Machine-learning estimates, not calculations

surrogate r²SCAN+rVV10 gives body-centered cubic Nb (110) grown on orthorhombic PdGe (101) a work of separation of 3.59 J/m².

surrogate r²SCAN+rVV10 predicts that ζ-Fe2N-type W2C (010) grown on high-temperature hexagonal BaAl2O4 (0001) (remark: this method failed a lab check: work of separation) has a work of separation of 2.4 J/m².

surrogate r²SCAN+rVV10 predicts that tetragonal SrMoO4 (001) grown on cubic LiBr (100) has a work of separation of 0.73 J/m².

surrogate r²SCAN+rVV10 predicts that I4/mcm Ni2B(101) on P-3m1 Tm2O2S(0001) (remark: this method failed a lab check: work of separation) has a work of separation of 1.78 J/m².

surrogate r²SCAN+rVV10 gives orthorhombic Pd3B (001) grown on hexagonal MoC (11-20) a work of separation of 3.35 J/m².

surrogate r²SCAN+rVV10 gives tetragonal TaRu (110) grown on C49 HfGe2 (010) a work of separation of 3.85 J/m².

surrogate r²SCAN+rVV10 gives cuprite Cu2O (110) grown on cubic perovskite RbGeI3 (110) a work of separation of 0.67 J/m².

surrogate r²SCAN+rVV10 gives monoclinic HfTe3 (001) grown on rutile-type CoF2 (100) (remark: this method failed a lab check: work of separation) a work of separation of 0.28 J/m².

surrogate r²SCAN+rVV10 predicts that hexagonal TaB2 (10-11) grown on CrSi2-type TaGe2 (0001) has a work of separation of 3.06 J/m².

surrogate r²SCAN+rVV10 gives cubic ZrN (100) grown on B2 NdHg (111) a work of separation of 1.57 J/m².

surrogate r²SCAN+rVV10 gives P-3m1 Pr2O2S(01-11) on Fm-3m RbF(100) a work of separation of 0.53 J/m².

surrogate r²SCAN+rVV10 gives AlB2-type YbSi2 (11-20) grown on cubic Mo3Ge (100) a work of separation of 2.96 J/m².

surrogate r²SCAN+rVV10 gives cubic TiIr3 (110) grown on tetragonal Si3Ge (112) [diamond structure (110)] (remark: this method failed a lab check: work of separation) a work of separation of 4.79 J/m².

surrogate r²SCAN+rVV10 predicts that hexagonal Ti2InN (0001) grown on ReO3-type ScF3 (110) (remark: this method failed a lab check: work of separation) has a work of separation of 1.2 J/m².

surrogate r²SCAN+rVV10 gives Co(0001) on C-ended WC(0001) (tungsten carbide structure) (remark: this method has passed no lab check, and failed one on pairs that react) a work of separation of 6.31 J/m².

surrogate r²SCAN+rVV10 gives Fm-3m SrS(100) on Fm-3m BaF2(110) a work of separation of 0.78 J/m².